Surrogate-model predictions

ML-predicted HSE06 run on alpha-Al2O3 (space group No. 167), N substituting for O complexed with vanadium in an interstitial position (remark: shallow levels aren't counted) finished: (0/−) thermodynamic transition level above the valence band edge = 7.02 eV
estimated HSE06 run on monoclinic HfO2, Br on O's site next to N on O's site (remark: shallow levels aren't counted) finished: ε(+6/+5) referenced to the valence band edge = 0.55 eV
ML-predicted HSE06 run on monoclinic ZrO2, Hf occupying one Zr site directly beside P occupying one Zr site (remark: shallow levels aren't counted) finished: transition level above valence band (+1/-1) = 4.11 eV
surrogate DFT-HSE06 run on wurtzite ZnO (space group P63mc), interstitial N next to interstitial vanadium (V, which isn't a vacancy) (remark: shallow levels aren't counted) finished: (2+/+) thermodynamic transition level above the valence band edge = 1.77 eV
ML-estimated HSE06 run on β-Ga2O3 (space group C2/m), Mo substituting for Ga next to Mn at a site normally held by Ga (remark: shallow levels aren't counted) finished: +2/+1 thermodynamic level (from VBM) = 1.94 eV
surrogate HSE06 run on ZB InP, Ga_P-Sn_In pair (remark: shallow levels aren't counted) finished: +2/+1 level relative to the VBM = 0.14 eV
ML-HSE06 run on wurtzite GaN, nearest-neighbour pair of Sb occupying one Ga site and S occupying one N site (remark: shallow levels aren't counted) finished: thermodynamic charge transition level (+2/+1) from the valence band = 2.87 eV